To the reader: each result here is what a machine-learned model estimates the named functional would give, not a calculation or measurement. Some random noise has been added.

In ML-predicted r2SCAN, the work of separation (relaxed separated slabs minus the joined interface, per unit area, with the impurity on its preferred side) associated with antimony(0001) on B-ended scandium diboride (11-21) with 9.5e14 atoms/cm² of Ti trapped beneath the film (remark: not checked against measurements) is 2.5 J m⁻².
Note on Ba on Zn's site next to interstitial O in zinc-blende ZnSe (F-43m): pair binding energy for neutral pair from neutral constituents (energy released on pairing) with ML-predicted HSE06 is 1.1 eV.
Turning to lithium at an interstitial site paired with a vanadium atom occupying a beryllium lattice site in bromellite (BeO), the ML-predicted HSE06 binding energy (isolated defects minus complex) for neutral defects amounts to 1.3 eV.
At the ML-predicted r2SCAN+rVV10 level, the relaxed adhesion energy (work per area to split the interface, minimized over which surface keeps the impurity) for thallium(0001) on barium tungstate (001) with B at 2/3 monolayer coverage between them (remark: this method failed a lab check: a work of adhesion's change between two substrates) is about 0.6 J m⁻².
ML-predicted r2SCAN | a film of barium(110) on tantalum hemicarbide (01-11) with H at 0.50 monolayer coverage at the interface (remark: not checked against measurements) | relaxed work of separation (impurity left on the energetically preferred surface) | about 1.3 J m⁻²
ML-predicted r2SCAN puts the work of separation (relaxed separated slabs minus the joined interface, per unit area, with the impurity on its preferred side) for the Al3Sc(111)/yttrium oxyfluoride (0001) boundary decorated with 3.5e14 atoms/cm² of Ti (remark: not checked against measurements) at about 0.8 J m⁻².
